crystal & symmetry & system & functional & remark & VBM depth below vacuum [eV] \\
\hline
BaNdCuS$_{3}$ & #62 & (100) face, from the bulk band edges & ML-HSE06 & 4f levels left out & 5.2 \\
Cs$_{2}$TlBiF$_{6}$ & #225 & (111) face, from the bulk band edges & ML-r2SCAN & - & 4.5 \\
KSH & P21/c & (11-2) surface, from the bulk band edges & ML-HSE06 & - & 5.2 \\
Ag2Sn(SO4)2 & P-1 & (011) surface, from the bulk band edges & ML-HSE06 & - & 7.1 \\